La2Zn3Ga (Fmmm) by ML-r²SCAN -> absorption of a small sphere in water (400 to 700 nm) 22.3 μm²/μm³